A fitted model's guesses (not calculations)

With ML-r2SCAN+U and HSE06, we obtain for monoclinic Cr₃Cu₃Bi₂Sb₂O₂₀ (C2/m) a static permittivity of 16.8.

Calculations on orthorhombic Ba₄PtHf₂O₁₀ (Cmce) with ML-r2SCAN yield a static permittivity of 21.7.

With ML-r2SCAN and r2SCAN+rVV10, we obtain for hexagonal CsSnAs (P6₃mc) a static permittivity of 12.2.

Calculations on Hf15VO32 (P1) with ML-r2SCAN yield a static permittivity of 18.6.

With ML-r2SCAN, we obtain for trigonal BaCrIO₆ (P312) a static permittivity of 10.0.

With ML-r2SCAN+U, with HSE06's ε∞, we obtain for Np3V2Fe3Co2O20 (C2) a static permittivity of 16.6.

Calculations on rhombohedral BiGaO₃ (R3̄) with ML-r2SCAN yield a static permittivity of 12.1.

With ML-r2SCAN and r2SCAN+rVV10, we obtain for Ba4SnAs4 (P42/nmc) a static permittivity of 19.1.

Calculations on monoclinic Mg₅VCl₁₂ (C2/m) with ML-r2SCAN+rVV10 and PBEsol+U yield a static permittivity of 5.05.

Calculations on orthorhombic Sr₆Sc(CN₂)₂N₃ (P2₁2₁2) with ML-r2SCAN and PBEsol+U yield a static permittivity of 16.3.

Calculations on SrPdF4 (I4/mcm) with ML-r2SCAN+rVV10 yield a static permittivity of 5.70.

With ML-r2SCAN, we obtain for La2Mn2O3S2 (I4/mmm) a static permittivity of 31.3.

Calculations on triclinic C₁₆H₁₂N₂O₂ (P1̄) with ML-r2SCAN yield a static permittivity of 4.23.

With ML-r2SCAN+rVV10, we obtain for rhombohedral Bi₂Sb₂Te₃Se₃ (R3m) a static permittivity of 89.

Calculations on monoclinic MgGa₂WO₃F₈ (P2₁/m) with ML-PBEsol+U yield a static permittivity of 8.3.

Calculations on BaCaFeF9 (Cmm2) with ML-r2SCAN+U and HSE06 yield a static permittivity of 8.6.

Calculations on Ni2TiO4 (Pnma) with ML-r2SCAN+U and HSE06 yield a static permittivity of 10.2.

With ML-r2SCAN, we obtain for rhombohedral CsRbRe₂O₈ (R3̄m) a static permittivity of 5.02.

With ML-HSEsol, we obtain for orthorhombic NaLiBaMgP₂ (P2₁2₁2) a static permittivity of 14.9.

With ML-r2SCAN and r2SCAN+rVV10, we obtain for rhombohedral Ca₃ScInS₆ (R3) a static permittivity of 17.1.

Calculations on Li6Cd3In6Se14S6 (C2) with ML-r2SCAN and r2SCAN+rVV10 yield a static permittivity of 10.0.

Calculations on rhombohedral Ge₂SbAuSe₂S (R3̄) with ML-r2SCAN and r2SCAN+rVV10 yield a static permittivity of 16.0.

Calculations on orthorhombic BaY₂O₄ (Pnma) with ML-PBEsol yield a static permittivity of 19.2.

With ML-r2SCAN+D4, we obtain for C14H20N4S (P21) a static permittivity of 3.90.

Calculations on La2Sc3Ag5Sn3Te13 (P-1) with ML-r2SCAN and r2SCAN+rVV10 yield a static permittivity of 43.1.

Calculations on rhombohedral Sr₃O₂F₂ (R3̄m) with ML-r2SCAN yield a static permittivity of 9.8.

Calculations on Cu3BiF12 (P-1) with ML-PBEsol+U yield a static permittivity of 11.7.

Calculations on Na6Hf4ZrGeO15 (P43) with ML-r2SCAN yield a static permittivity of 17.1.

With ML-r2SCAN, we obtain for orthorhombic Y₂Si₁₉C₇ (Cmc2₁) a static permittivity of 17.8.

Calculations on orthorhombic TaO₂Cl (Ima2) with ML-r2SCAN yield a static permittivity of 30.3.

With ML-r2SCAN and r2SCAN+rVV10, we obtain for triclinic C₄H₃Cl₄O₄Rb (P1̄) a static permittivity of 4.06.

With ML-r2SCAN, we obtain for triclinic SrBi₂Au₄O₁₀ (P1̄) a static permittivity of 17.0.